Approximate values from a learned model.

Q: What does ML-r2SCAN with HSE06 band edges give for fluorine replacing oxygen in monoclinic AgPtO2 [No. 10] (remark: further charges may be stable)?
A: The ε(0/+) − E_v is 1.45 eV.

Task: estimate the ML-r2SCAN+rVV10 result for the Pb(001)/Al-ended V2AlC(0001) interface (remark: this method failed a lab check).
Answer: reversible work per unit area to separate the interface into two free surfaces 1.28 J/m2

Task: estimate the ML-HSE06 result for a scandium antisite on the aluminum site in trigonal ordered Sc0.1Al0.9N [No. 156] (remark: further charges may be stable).
Answer: ε(−/0) − E_v 5.09 eV

Task: estimate the ML-r2SCAN+rVV10 result for the Au(111)/ScPO4(100) interface (remark: this method failed a lab check).
Answer: reversible work per unit area to separate the interface into two free surfaces 0.50 J/m2